formula	space group	system	theory	remark	result
Dy2MgS4	I-42d	(110) surface	ML-r2SCAN+rVV10	4f levels left out	ionization potential 6.2 eV
Na1 S2 Sn1 Tl1	Pbcn, orthorhombic	-	ML-r²SCAN	-	mean lattice thermal conductivity with one isotope of each element at 300 K by the Boltzmann equation in r2SCAN 0.6 W/(m K)
Ge1 Se2 Sr4	I-42d, tetragonal	-	ML-r²SCAN	-	bulk modulus 35 GPa
Er5Ga3/BeTe(110) stack	-	-	ML-r2SCAN with HSE06 band edges	this method failed a lab check; 4f levels left out	electron barrier 1.0 eV
amorphous Y0.58B0.42O0.814N0.458	-	-	ML-r2SCAN+rVV10	a learned potential made the glass	density 4.3 g/cm³
Be3 Ca4 Gd6 Re5 Sc2	P4/mmm, tetragonal	(102) facet	ML-RPBE	-	adsorption energy of S by RPBE -3.2 eV
Sn	R-3m, rhombohedral	single zirconium impurity atom	ML-r2SCAN+rVV10	-	heat of solution from its element 1.1 eV
TaPt2/InGaP2(001) stack	-	-	ML-r2SCAN with HSE06 band edges	this method failed a lab check	electron barrier 0.8 eV